compound; space group; system; method; remark; result
KTe2At11; Ima2; -; ML-r2SCAN + SOC; -; r2SCAN gap with the coupling 0.39 eV
Zn5OS4; Pbcm; -; ML-r2SCAN; -; predicted least direct gap 1.84 eV
Nd2O2Se; P-3m1; -; ML-r2SCAN; -; elastic constant (C11) 179 GPa
RbAlH3BP2O10; C2/c; -; ML-r2SCAN; -; cohesive energy 5.23 eV/atom
C15H18N2O3; P-1; -; ML-r2SCAN+rVV10 shifted to the HSE06 gap; -; predicted onset above band gap 0.054 eV
ScGe/c-BN (001) contact; -; -; ML-r2SCAN with HSE06 band edges; this method failed a lab check; hole barrier 2.55 eV
LaAuTeS; Pbcm; -; ML-r2SCAN + SOC; -; conduction spin splitting 0.0 meV
LaVO4; P1; -; ML-r2SCAN; -; zero point energy 67.9 meV/atom
YAgTeS; P-1; T = 300 K; ML-r2SCAN+rVV10; -; lattice thermal diffusivity 0.61 mm²/s
Sc6Nb3C6S2Br; P-3m1; -; ML-r2SCAN; -; net magnetic moment 0.000 μB/atom
KAlO2; Fd-3m; -; ML-HSE06; -; reflectance below the gap 0.0474
SrMgGe2S6; C2/c; -; ML-r2SCAN shifted to the HSE06 gap; -; predicted onset above band gap 0.201 eV
CuTlAl4; I4/mcm; -; ML-r2SCAN; -; reflectance (550 nm) 75.6 %
Li2RbScCl6; R-3; -; ML-r2SCAN+rVV10; -; density 2.30 g/cm³
PuPt2; Fd-3m; -; ML-r2SCAN; -; rms Fermi velocity 2.55 ×10⁵ m/s
BaTeBr2; Pnma; -; ML-r2SCAN; -; electron mass (along c) 2.26 m_e
Fddd TiGe2(010) on C2/m As2Te3(001); -; -; ML-r2SCAN+rVV10 with HSE06 band edges; this method failed a lab check; hole barrier 0.41 eV
Sr11Li4Si4P14; P-1; -; ML-r2SCAN; -; distance to the next valence band 0.015 eV
MoSb2O6; C2/m; -; ML-r2SCAN+rVV10; -; cohesive energy 4.86 eV/atom
Rb4GeSe4; P42/nmc; -; ML-r2SCAN+rVV10; -; hole mass (along c) 7.2 m_e
Pb2BiIrO6; P1; -; ML-HSE06; -; refractive index 3.13
ZnPtO2; Cmmm; -; ML-r2SCAN+U; -; volume 11.9 Å³/atom
Hf3Al3C5 (0001) (P63/mmc) on top of Si2N2O (110) (Cmc21); -; -; ML-r2SCAN+rVV10; -; shortest distance across 1.88 Å
ScNbNi2; P4/mmm; -; ML-r2SCAN; -; colour CIELAB (L*) 73.0
Hf4PdIn; Cmmm; -; ML-r2SCAN; -; unscreened plasma energy of free electrons 3.63 eV
K2UI2Cl4; C2/m; -; ML-r2SCAN+U+rVV10 shifted to the HSE06 gap; -; birefringence at long wavelengths 0.064
GdCuO3; R-3c; -; ML-r2SCAN; -; mean phonon frequency 315 cm-1
BaPdS2; Cmcm; T = 300 K; ML-r2SCAN+rVV10; -; frequency below which heat is carried (50%) 54.6 cm-1
Li4In6Se11; C2; Te on the Se site; ML-r2SCAN+rVV10, against HSE06's band edges; -; defect's deepest level, from the nearer band edge 0.405 eV
BaSr3O8; I422; -; ML-r2SCAN; -; strongest infrared line 230 cm-1
BaCaCdAs2; Cmc21; -; ML-r2SCAN+rVV10 and r2SCAN; -; largest clamped film e31f 0.65 C/m²
OSrGaSi; Amm2; -; ML-r2SCAN; -; density 4.29 g/cm³